monoclinic CaMo₃O(PO₄)₃ in P2₁/m, no. 11 was studied in ML-r2SCAN+U+rVV10, where its electron effective mass equals 2.12 electron masses.
Within ML-DFT (r2SCAN), triclinic Fr₂Mo₂O₇ in P1̄, no. 2 is found to have an electron effective mass of 13.3 electron masses.
Within ML-r2SCAN+U, monoclinic Mn₃Zn₃F₁₄ in P2₁/c, no. 14 is found to have an electron effective mass of 10.0 electron masses.
K2Ni3(WO4)3(OH)2·2H2O in Cmc21 was studied in ML-DFT (r2SCAN), where its electron effective mass equals 7.7 electron masses.
Within ML-DFT (r2SCAN), triclinic KAgCuSi₄O₁₀ in P1̄, no. 2 is found to have an electron effective mass of 28 electron masses.
rhombohedral NaKSr₂Br₆ in R3, no. 146 was studied in ML-r2SCAN+rVV10, where its electron effective mass equals 0.38 electron masses.
CuMgAs2O7 in P21/c was studied in ML-DFT (r2SCAN), where its electron effective mass equals 22.4 electron masses.
triclinic Mg₂EuH₆ in P1, no. 1 was studied in ML-DFT (r2SCAN), where its electron effective mass equals 0.83 electron masses.
monoclinic C₁₄H₁₂N₄O₃S in P2₁, no. 4 was studied in ML-r2SCAN+rVV10, where its electron effective mass equals 8.8 electron masses.
RbAsF6 in R-3 was studied in ML-DFT (r2SCAN), where its electron effective mass equals 0.86 electron masses.
triclinic In₁₃GaAs₄Se₁₃S₂ in P1̄, no. 2 was studied in ML-r2SCAN+rVV10, where its electron effective mass equals 0.148 electron masses.
Within ML-r2SCAN+rVV10, orthorhombic Rb₃Tl₃Te₃Se₃S₂ in Pnma, no. 62 is found to have an electron effective mass of 0.51 electron masses.
Within ML-r2SCAN+U, triclinic MgMnAs₂O₇ in P1̄, no. 2 is found to have an electron effective mass of 0.42 electron masses.
triclinic Ge₁₂H₂₂B₄ in P1̄, no. 2 was studied in ML-r2SCAN+rVV10, where its electron effective mass equals 0.72 electron masses.
Cs4LaAc3S8 in R-3m was studied in ML-r2SCAN+rVV10, where its electron effective mass equals 0.59 electron masses.
Within ML-DFT (r2SCAN), AgGe2O2(PO4) in C2/c is found to have an electron effective mass of 0.81 electron masses.
monoclinic BaWO₂F₄ in P2/c, no. 13 was studied in ML-DFT (r2SCAN), where its electron effective mass equals 11.7 electron masses.
Within ML-r2SCAN+U, NiV2O6 in P212121 is found to have an electron effective mass of 6.3 electron masses.
Within ML-DFT (r2SCAN), orthorhombic KBeP₃O₉ in Pnnm, no. 58 is found to have an electron effective mass of 0.56 electron masses.
Within ML-DFT (r2SCAN), monoclinic Cs₃Na₃Si₂Pt₃C₆ in P2₁/c, no. 14 is found to have an electron effective mass of 0.48 electron masses.
Within ML-r2SCAN+U+rVV10, Rb7FeMo3I18Br3 in P3m1 is found to have an electron effective mass of 2.62 electron masses.
Within ML-r2SCAN+U, monoclinic BaBi₂FeO₂(PO₄)₂ in P2₁/c, no. 14 is found to have an electron effective mass of 1.50 electron masses.
trigonal LiBaPO₄ in P3m1, no. 156 was studied in ML-DFT (r2SCAN), where its electron effective mass equals 0.57 electron masses.
tetragonal TlBaBiTeO₆ in P4/nmm, no. 129 was studied in ML-HSE06 with spin-orbit coupling where it matters, where its electron effective mass equals 0.37 electron masses.
monoclinic SrBSe₃ in P2₁/c, no. 14 was studied in ML-r2SCAN+rVV10, where its electron effective mass equals 1.04 electron masses.
Within ML-r2SCAN+U, orthorhombic ZnNiVO₄ in Imma, no. 74 is found to have an electron effective mass of 4.0 electron masses.
trigonal CaBiNbO₆ in P3̄1c, no. 163 was studied in ML-DFT (r2SCAN), where its electron effective mass equals 0.79 electron masses.
Within ML-r2SCAN+U, Al3V6SbO18 in Ccce is found to have an electron effective mass of 9.7 electron masses.
orthorhombic CaSO₄ in Cmcm, no. 63 was studied in ML-r2SCAN+rVV10, where its electron effective mass equals 0.57 electron masses.
Within ML-r2SCAN+rVV10, trigonal Po₄As₄Br₃Cl in P3m1, no. 156 is found to have an electron effective mass of 0.217 electron masses.
trigonal Na₁₅Al₉Zn₄In₄O₂₈ in P3̄, no. 147 was studied in ML-DFT (r2SCAN), where its electron effective mass equals 0.76 electron masses.
Na5La4Si4O16F in I-4 was studied in ML-DFT (r2SCAN), where its electron effective mass equals 0.70 electron masses.